{"compound": "ZrTe3 on 6H-SiC(0001)", "method": "ML-r2SCAN with HSE06 band edges", "remark": "this method failed a lab check", "Schottky barrier Φn [eV]": 0.59}
{"compound": "film of HfAl3 on AlGaAs2 (001)", "method": "ML-r2SCAN with HSE06 band edges", "remark": "this method failed a lab check", "Schottky barrier Φn [eV]": 0.73}
{"compound": "film of LaCu2 on GaP (100)", "method": "ML-r2SCAN with HSE06 band edges", "remark": "this method failed a lab check", "Schottky barrier Φn [eV]": 0.88}
{"compound": "film of Pd5In3 on GaN (0001)", "method": "ML-r2SCAN with HSE06 band edges", "remark": "this method failed a lab check", "Schottky barrier Φn [eV]": 1.06}
{"compound": "film of CrB on diamond (100)", "method": "ML-r2SCAN with HSE06 band edges", "remark": "this method failed a lab check", "Schottky barrier Φn [eV]": 4.27}
{"compound": "Hf5Ge3 on ZnO(10-10)", "method": "ML-r2SCAN with HSE06 band edges", "remark": "this method failed a lab check", "Schottky barrier Φn [eV]": -0.27}
{"compound": "film of Dy on ZnO (10-10)", "method": "ML-r2SCAN with HSE06 band edges", "remark": "this method failed a lab check; 4f levels left out", "Schottky barrier Φn [eV]": -0.15}
{"compound": "film of CoSi on AlGaN2 (0001)", "method": "ML-r2SCAN with HSE06 band edges", "remark": "this method failed a lab check", "Schottky barrier Φn [eV]": 1.66}
{"compound": "film of Zr3Si2 on SiGe (110)", "method": "ML-r2SCAN with HSE06 band edges", "remark": "this method failed a lab check", "Schottky barrier Φn [eV]": 0.53}
{"compound": "film of WIr on ZnO (000-1)", "method": "ML-r2SCAN with HSE06 band edges", "remark": "this method failed a lab check", "Schottky barrier Φn [eV]": 0.17}
{"compound": "film of Ti3Ga on 6H-SiC (000-1)", "method": "ML-r2SCAN with HSE06 band edges", "remark": "this method failed a lab check", "Schottky barrier Φn [eV]": 0.44}
{"compound": "V3Rh on GaN(000-1)", "method": "ML-r2SCAN with HSE06 band edges", "remark": "this method failed a lab check", "Schottky barrier Φn [eV]": 1.08}
{"compound": "TiB2 on Ge(111)", "method": "ML-r2SCAN with HSE06 band edges", "remark": "this method failed a lab check", "Schottky barrier Φn [eV]": 0.62}
{"compound": "film of Nb3Pt on ZnO (0001)", "method": "ML-r2SCAN with HSE06 band edges", "remark": "this method failed a lab check", "Schottky barrier Φn [eV]": -0.68}
{"compound": "film of Mo3Ge on AlN (0001)", "method": "ML-r2SCAN with HSE06 band edges", "remark": "this method failed a lab check", "Schottky barrier Φn [eV]": 2.35}
{"compound": "film of YIn on c-BN (001)", "method": "ML-r2SCAN with HSE06 band edges", "remark": "this method failed a lab check", "Schottky barrier Φn [eV]": 3.37}
{"compound": "Ir2P on 4H-SiC(0001)", "method": "ML-r2SCAN with HSE06 band edges", "remark": "this method failed a lab check", "Schottky barrier Φn [eV]": 1.65}
{"compound": "film of PdGe on 3C-SiC (100)", "method": "ML-r2SCAN with HSE06 band edges", "remark": "this method failed a lab check", "Schottky barrier Φn [eV]": 0.62}
{"compound": "film of LaSi2 on ZnO (10-10)", "method": "ML-r2SCAN with HSE06 band edges", "remark": "this method failed a lab check", "Schottky barrier Φn [eV]": -0.36}
{"compound": "film of Ru2Si on α-Ga2O3 (0001)", "method": "ML-r2SCAN with HSE06 band edges", "remark": "this method failed a lab check", "Schottky barrier Φn [eV]": 0.89}
{"compound": "Y on GaN(10-10)", "method": "ML-r2SCAN with HSE06 band edges", "remark": "this method failed a lab check", "Schottky barrier Φn [eV]": 0.71}
{"compound": "film of OsB2 on H-terminated diamond (111)", "method": "ML-r2SCAN with HSE06 band edges", "remark": "this method failed a lab check", "Schottky barrier Φn [eV]": 4.72}
{"compound": "film of ZrNi on Ge (111)", "method": "ML-r2SCAN with HSE06 band edges", "remark": "this method failed a lab check", "Schottky barrier Φn [eV]": 0.44}
{"compound": "Mg2Au on AlGaN2(0001)", "method": "ML-r2SCAN with HSE06 band edges", "remark": "this method failed a lab check", "Schottky barrier Φn [eV]": 1.69}